Machine-learning estimates, not calculations

- NaCl(110) (Fm-3m) covered by TiNb3O6(10-11) (R-3): ML-predicted r²SCAN+rVV10 work of separation 0.78 J m-2
- BiI3(0001) (R-3) covered by ScGe(010) (Cmcm): ML-predicted r²SCAN+rVV10 (remark: this method failed a lab check: work of separation) work of separation 0.72 J m-2
- InNbO4(010) (P2/c) covered by LaRh2(111) (Fd-3m): ML-predicted r²SCAN+rVV10 (remark: this method failed a lab check: work of separation) work of separation 2.14 J m-2
- MgWO4(110) (P2/c) covered by TiSi(110) (Pnma): ML-predicted r²SCAN+rVV10 (remark: this method failed a lab check: work of separation) work of separation 1.67 J m-2
- Cmcm ZrSi(010) on I4/mmm Sr2TiO4(110): ML-predicted r²SCAN+rVV10 (remark: this method failed a lab check: work of separation) work of separation 0.98 J m-2
- ScAl3(111) (Pm-3m) covered by TbZn(111) (Pm-3m): ML-predicted r²SCAN+rVV10 work of separation 2.28 J m-2
- Na2HgO2(110) (I4/mmm) covered by SrTl(110) (Pm-3m): ML-predicted r²SCAN+rVV10 (remark: this method failed a lab check: work of separation) work of separation 1.02 J m-2
- W(110) on PtCoO2(01−12): ML-predicted r²SCAN+rVV10 (remark: this method has passed no lab check, and failed one on pairs that react) work of separation 3.97 J m-2
- TaC(100) (Fm-3m) covered by Ti8Se3(20-1) (C2/m): ML-predicted r²SCAN+rVV10 work of separation 3.53 J m-2
- Pm-3m NdHg(111) on R-3m KLaTe2(0001): ML-predicted r²SCAN+rVV10 (remark: this method failed a lab check: work of separation) work of separation 0.54 J m-2
- SrGa4(101) (I4/mmm) covered by ScSb(100) (Fm-3m): ML-predicted r²SCAN+rVV10 work of separation 1.05 J m-2
- Fm-3m Pd(111) on P6/mmm HfB2(0001): ML-predicted r²SCAN+rVV10 work of separation 5.81 J m-2
- Pt(111) on ScN(001): ML-predicted r²SCAN+rVV10 (remark: this method failed its lab check) work of separation 2.18 J m-2
- V3Si(100) (Pm-3n) covered by ZrGe2(010) (Cmcm): ML-predicted r²SCAN+rVV10 work of separation 3.37 J m-2
- P6/mmm YSi2(11-20) on Pnnm Bi2O2S(021): ML-predicted r²SCAN+rVV10 (remark: this method failed a lab check: work of separation) work of separation 1.02 J m-2
- Mo2B(211) (I4/mcm) covered by Ni3Se2(10-11) (R32): ML-predicted r²SCAN+rVV10 work of separation 2.64 J m-2
- Bi2MgO6(110) (P42/mnm) covered by LaOF(100) (P4/nmm): ML-predicted r²SCAN+rVV10 work of separation 1.32 J m-2
- RbNdS2(10-14) (R-3m) covered by Nb2GaC(0001) (P63/mmc): ML-predicted r²SCAN+rVV10 (remark: this method failed a lab check: work of separation) work of separation 1.39 J m-2
- AlPO4(10-10) (P3121) covered by SrCl2(110) (Fm-3m): ML-predicted r²SCAN+rVV10 work of separation 0.79 J m-2
- Pm-3m HfIr3(111) on P63/mmc WS2(0001): ML-predicted r²SCAN+rVV10 (remark: this method failed a lab check: work of separation) work of separation 1.64 J m-2
- KZnF3(110) (Pm-3m) covered by TiNiSn(100) (F-43m): ML-predicted r²SCAN+rVV10 work of separation 1.01 J m-2
- Mo2N(100) (I41/amd) covered by ErMg(110) (Pm-3m): ML-predicted r²SCAN+rVV10 work of separation 3.02 J m-2
- P63/mcm Zr5Al3C(0001) on P63/mmc Nb2AlC(0001): ML-predicted r²SCAN+rVV10 work of separation 4.4 J m-2
- BaZnO2(10-10) (P3121) covered by Ti2AlN(10-10) (P63/mmc): ML-predicted r²SCAN+rVV10 (remark: this method failed a lab check: work of separation) work of separation 2.08 J m-2